Estimates from a network trained on simulations for known or invented materials

Calculations on glassy Si0.91Y0.09O0.782N0.782 with ML-r²SCAN (remark: a learned potential made the glass) yield a total dielectric constant (electronic + ionic) of 7.5.

With ML-r²SCAN, we obtain for glassy Si0.65Al0.23Ba0.12O1.156N0.406 (remark: a learned potential made the glass) a total dielectric constant (electronic + ionic) of 7.5.

With ML-r²SCAN, we obtain for glassy Ge45Al17Se38 (remark: a learned potential made the glass) a total dielectric constant (electronic + ionic) of 17.

With ML-r²SCAN, we obtain for glassy S57Ga29Se14 (remark: a learned potential made the glass) a total dielectric constant (electronic + ionic) of 9.

With ML-r²SCAN, we obtain for amorphous Ag35As8Se49S8 (remark: a learned potential made the glass) a total dielectric constant (electronic + ionic) of 20.

Calculations on amorphous Nb13P16Se71 with ML-r²SCAN (remark: a learned potential made the glass) yield a total dielectric constant (electronic + ionic) of 12.

Calculations on glassy 37.9Al2O3-40SiO2-15.2TiO2-6.9BaO (mol%) with ML-r²SCAN (remark: a learned potential made the glass) yield a total dielectric constant (electronic + ionic) of 8.

Calculations on amorphous Ge22Ga10Se34Ru34 with ML-r²SCAN (remark: a learned potential made the glass) yield a total dielectric constant (electronic + ionic) of 18.

With ML-r²SCAN, we obtain for amorphous K22Se67Te11 (remark: a learned potential made the glass) a total dielectric constant (electronic + ionic) of 13.

With ML-r²SCAN, we obtain for glassy Hf0.92Si0.08ON0.667 (remark: a learned potential made the glass) a total dielectric constant (electronic + ionic) of 22.

Calculations on amorphous S57Si30Ga13 oxide with ML-r²SCAN (remark: a learned potential made the glass) yield a total dielectric constant (electronic + ionic) of 5.1.

With ML-r²SCAN, we obtain for glassy Ge25Sn11Te46Se18 (remark: a learned potential made the glass) a total dielectric constant (electronic + ionic) of 28.

With ML-r²SCAN, we obtain for glassy 40.2TiO2-34.6WO3-11.7Bi2O3-13.4SiO2 (mol%) (remark: a learned potential made the glass) a total dielectric constant (electronic + ionic) of 17.

With ML-r²SCAN, we obtain for glassy Si0.8Y0.2O1.114N0.524 (remark: a learned potential made the glass) a total dielectric constant (electronic + ionic) of 8.

With ML-r²SCAN, we obtain for glassy Sb23Ge11Se66 (remark: a learned potential made the glass) a total dielectric constant (electronic + ionic) of 17.

Calculations on glassy 37In2O3-37Al2O3-15Sc2O3-11B2O3 (mol%) with ML-r²SCAN (remark: a learned potential made the glass) yield a total dielectric constant (electronic + ionic) of 12.

Calculations on amorphous Ga61Zn29W10 oxide with ML-r²SCAN (remark: a learned potential made the glass) yield a total dielectric constant (electronic + ionic) of 12.

Calculations on glassy 69.9ZrO2-22.6HfO2-7.5K2O (mol%) with ML-r²SCAN (remark: a learned potential made the glass) yield a total dielectric constant (electronic + ionic) of 20.

Calculations on glassy Hf0.66Al0.34O1.447N0.255 with ML-r²SCAN (remark: a learned potential made the glass) yield a total dielectric constant (electronic + ionic) of 17.

Calculations on glassy 51.5ZnO-17P2O5-31.6SiO2 (mol%) with ML-r²SCAN (remark: a learned potential made the glass) yield a total dielectric constant (electronic + ionic) of 6.8.

Calculations on glassy 61.2Ta2O5-33Al2O3-5.8TiO2 (mol%) with ML-r²SCAN (remark: a learned potential made the glass) yield a total dielectric constant (electronic + ionic) of 14.

Calculations on glassy Zn0.5Ta0.5O1.295N0.304 with ML-r²SCAN (remark: a learned potential made the glass) yield a total dielectric constant (electronic + ionic) of 19.

Calculations on amorphous Ga58Al42 oxide with ML-r²SCAN (remark: a learned potential made the glass) yield a total dielectric constant (electronic + ionic) of 10.

Calculations on glassy Te40Ti17Se43 with ML-r²SCAN (remark: a learned potential made the glass) yield a total dielectric constant (electronic + ionic) of 25.